These calculated values have been blurred a little, so none is exact.

For a system consisting of WSi$_2$(001) on ThRh$_3$(100), the approximate r²SCAN+rVV10 work of separation (WoS) is 5.92 J/m^2.
For F-43m InSb(110) on P-4m2 AlInP2(112) [zincblende (110)], the work of separation (WoS) at the approximate r²SCAN+rVV10 level of theory is about 1.27 J/m^2.
For the work of separation (WoS) for P6/mmm La10Si8O3(10-10) on I4/mmm Ca4P2O(001) (remark: this method failed a lab check: work of separation), the approximate r²SCAN+rVV10 value is about 1.7 J/m^2.
Note on Ta$_3$AlC$_2$(0001) on ZrSi$_2$(010): work of separation (WoS) with approximate r²SCAN+rVV10 is 5.6 J/m^2.
Approximate r²SCAN+rVV10 | Ti$_3$AlC(110) on perovskite CaSnO$_3$(010) (remark: this method failed a lab check: work of separation) | work of separation (WoS) | about 4.74 J/m^2
The approximate r²SCAN+rVV10 data give the work of separation (WoS) for NiTe$_2$(0001) on GaAs(111)B (remark: this method failed a lab check: work of separation) as 0.9 J/m^2.
The approximate r²SCAN+rVV10 number for the work of separation (WoS) of Cu$_2$O(110) on La$_2$Hf$_2$O$_7$(110) is about 1.40 J/m^2.
System: Ru(0001) on MgF2(110) (rutile structure) (remark: this method failed a lab check: a work of adhesion's change between two substrates); functional: approximate r²SCAN+rVV10; interfacial cleavage energy: about 0.87 J/m^2.
In approximate r²SCAN+rVV10, the work of separation (WoS) associated with NiSb(10$\bar{1}$0) on tetragonal HfO$_2$(001) (remark: this method failed a lab check: work of separation) is about 0.5 J/m^2.
